Estimated by a model fitted to DFT

Q: What does ML-estimated r2SCAN+rVV10 give for the InSe(0001) (P6_3/mmc)/GaF3(10-14) (R-3c) interface?
A: The work of interfacial separation is 0.32 J/m2.

Task: estimate the ML-estimated r2SCAN+rVV10 result for Fm-3m NaCl(110) on Pnma SrHfO3(010).
Answer: work of interfacial separation 1 J/m2